Learned estimates of DFT results for real and hypothetical materials (not calculations)

[ML-r2SCAN meta-GGA] rhombohedral SrAl₂SiN₄ in R3̄: m*h,∥c = 1.45 m0
[ML-r2SCAN+U] Hf3Sc2MoO10 in Pnma: m*h,∥c = 8.1 m0
[ML-r2SCAN meta-GGA] trigonal BaZrTi₂Hg₂O₉ in P3̄m1: m*h,∥c = 2.77 m0
[ML-r2SCAN meta-GGA] monoclinic ZrAs₈O₁₈ in C2/c: m*h,∥c = 3.7 m0